ML estimates for materials that may not exist (not calculations)

## Cu3Ga7 (R-3c)
ML-r2SCAN results
remark: without LO-TO splitting
highest-frequency Γ mode without LO–TO splitting: 240 cm^-1

## NiCrTeO6 (P42nm)
ML-r2SCAN+U results
remark: without LO-TO splitting
highest-frequency Γ mode without LO–TO splitting: 773 cm^-1

## H10C13IBrN2 (P-6)
ML-r2SCAN results
remark: without LO-TO splitting
highest-frequency Γ mode without LO–TO splitting: 3257 cm^-1

## AuAsTe (Cm)
ML-r2SCAN+rVV10 results
remark: without LO-TO splitting
highest-frequency Γ mode without LO–TO splitting: 201 cm^-1

## Mn2Ti3S8 (C2/m)
ML-r2SCAN results
remark: without LO-TO splitting
highest-frequency Γ mode without LO–TO splitting: 373 cm^-1

## NASICON-type Na4Hf2Ge3O12
ML-r2SCAN results
remark: without LO-TO splitting
highest-frequency Γ mode without LO–TO splitting: 938 cm^-1

## CaCo6Ga6 (Immm)
ML-r2SCAN results
remark: without LO-TO splitting
highest-frequency Γ mode without LO–TO splitting: 289 cm^-1

## TlCd3GaAg2Te5S2 (Cc)
ML-r2SCAN+rVV10 results
remark: without LO-TO splitting
highest-frequency Γ mode without LO–TO splitting: 309 cm^-1